Properties predicted by machine learning for possibly hypothetical materials (not simulated directly).

With ML-r2SCAN, we obtain for TiGa₂Al in I4̄m2 an elastic constant (C33) of 238 GPa.
With ML-r2SCAN, we obtain for Ca₄InGaO₇ in Pnnm a Debye temperature of 533 K.